Task: estimate the ML-r²SCAN with HSE06 band edges result for a tellurium self-interstitial in ordered ZnSe0.75Te0.25 (R3m) (under the most favorable growth conditions for the defect) (remark: further charges may be stable).
Answer: formation energy (E_F = E_g/2) 2.85 eV

Task: estimate the ML model of the study of a defect (r²SCAN, against HSE06's band edges) result for an interstitial calcium atom in CuZn2AlTe4 (I-42m) (remark: further charges may be stable).
Answer: defect formation energy E_f (E_F at midgap, most favorable chemical potentials) 3.30 eV

Task: estimate the ML-r²SCAN+rVV10 with HSE06 band edges result for interstitial Ga in InGa3As4 (P-43m) (in the growth that favours it most) (remark: further charges may be stable).
Answer: formation energy (E_F = E_g/2) 2.45 eV

Q: What does ML-r²SCAN+rVV10 with HSE06 band edges give for an interstitial hydrogen atom in NdLu7V16Ag8Te28Ru4 (P-1) (under the most favorable growth conditions for the defect) (remark: further charges may be stable)?
A: The formation energy (E_F = E_g/2) is 1.26 eV.

Q: What does ML-r²SCAN with HSE06 band edges give for fluorine at the nitrogen position in C20H17NO (P-1) (under the most favorable growth conditions for the defect) (remark: further charges may be stable)?
A: The formation energy (E_F = E_g/2) is 1.77 eV.

Task: estimate the ML model of the study of a defect (r²SCAN, against HSE06's band edges) result for bismuth at the strontium position in Sr5Ga6O14 (P21/c) (remark: further charges may be stable).
Answer: defect formation energy E_f (E_F at midgap, most favorable chemical potentials) 0.06 eV

Q: What does ML-r²SCAN+rVV10 with HSE06 band edges give for rhodium at the molybdenum position in MoTe2 (R3m) (under the most favorable growth conditions for the defect) (remark: further charges may be stable)?
A: The formation energy (E_F = E_g/2) is 1.67 eV.

Task: estimate the ML-r²SCAN with HSE06 band edges result for boron at the silicon position in ordered Ge0.5Si0.5S2 (I-4) (under the most favorable growth conditions for the defect) (remark: further charges may be stable).
Answer: formation energy (E_F = E_g/2) 0.60 eV

Q: What does ML-r²SCAN with HSE06 band edges give for arsenic at the selenium position in Te3SeO8 (P-1) (under the most favorable growth conditions for the defect) (remark: further charges may be stable)?
A: The formation energy (E_F = E_g/2) is 0.83 eV.

Q: What does ML-r²SCAN with HSE06 band edges give for nitrogen at the oxygen position in LuBiO3 (Pnma) (under the most favorable growth conditions for the defect) (remark: further charges may be stable)?
A: The formation energy (E_F = E_g/2) is 2.75 eV.

Q: What does ML-r²SCAN+rVV10 with HSE06 band edges give for fluorine at the tellurium position in LaAgTe2 (P2/m) (under the most favorable growth conditions for the defect) (remark: further charges may be stable)?
A: The formation energy (E_F = E_g/2) is 1.83 eV.

Task: estimate the ML-r²SCAN with HSE06 band edges result for a tantalum self-interstitial in Ta2O5 (C2/c) (under the most favorable growth conditions for the defect) (remark: further charges may be stable).
Answer: formation energy (E_F = E_g/2) -2.72 eV

Q: What does ML-r²SCAN with HSE06 band edges give for an interstitial hydrogen atom in BeGeN2 (Pna21) (under the most favorable growth conditions for the defect) (remark: further charges may be stable)?
A: The formation energy (E_F = E_g/2) is 2.34 eV.

Task: estimate the ML model of the study of a defect (r²SCAN+rVV10, against HSE06's band edges) result for an interstitial hydrogen atom in K2NaNbSe4 (I-42m) (remark: further charges may be stable).
Answer: defect formation energy E_f (E_F at midgap, most favorable chemical potentials) 1.56 eV

Task: estimate the ML-r²SCAN with HSE06 band edges result for carbon at the nitrogen position in BeN (Pbca) (under the most favorable growth conditions for the defect) (remark: further charges may be stable).
Answer: formation energy (E_F = E_g/2) 1.80 eV

Q: What does ML-r²SCAN with HSE06 band edges give for C on O's site in Li4WO5 (P-1) (in the growth that favours it most) (remark: further charges may be stable)?
A: The formation energy (E_F = E_g/2) is 3.00 eV.

Q: What does ML-r²SCAN+rVV10 with HSE06 band edges give for iodine at the tellurium position in ordered Cd0.8Zn0.2Te (R3m) (under the most favorable growth conditions for the defect) (remark: further charges may be stable)?
A: The formation energy (E_F = E_g/2) is 0.22 eV.

Task: estimate the ML-r²SCAN with HSE06 band edges result for europium at the lithium position in (H3O)LiSO4 (Pna21) (under the most favorable growth conditions for the defect) (remark: further charges may be stable).
Answer: formation energy (E_F = E_g/2) 2.99 eV

Q: What does ML-r²SCAN with HSE06 band edges give for a vacant oxygen site in GdCuO2 (R-3m) (under the most favorable growth conditions for the defect) (remark: further charges may be stable)?
A: The formation energy (E_F = E_g/2) is 3.88 eV.

Task: estimate the ML model of the study of a defect (r²SCAN, against HSE06's band edges) result for an oxygen self-interstitial in Ba4Zn2Sn2Ge3O16 (Pbca) (remark: further charges may be stable).
Answer: defect formation energy E_f (E_F at midgap, most favorable chemical potentials) 2.28 eV

Q: What does an ML model of the study of a defect (r²SCAN+rVV10, against HSE06's band edges) give for interstitial H in Si2Se (Cmcm) (remark: further charges may be stable)?
A: The defect formation energy E_f (E_F at midgap, most favorable chemical potentials) is 1.66 eV.

Q: What does an ML model of the study of a defect (r²SCAN, against HSE06's band edges, with one trapped carrier's self-interaction removed) give for V on Sn's site in Ca3SnO4 (Pmn21) (remark: further charges may be stable)?
A: The defect formation energy E_f (E_F at midgap, most favorable chemical potentials) is 1.65 eV.

Task: estimate the ML-r²SCAN with HSE06 band edges result for chlorine at the oxygen position in La2O3 (R-3m) (under the most favorable growth conditions for the defect) (remark: further charges may be stable).
Answer: formation energy (E_F = E_g/2) 0.00 eV